Surrogate-model predictions

ferroelectric orthorhombic HfO2, Si at a site normally held by Hf with Br substituting for O as its nearest neighbour by ML-predicted HSE06 (remark: shallow levels aren't counted) -> thermodynamic charge transition level (-1/-2) from the valence band 5.52 eV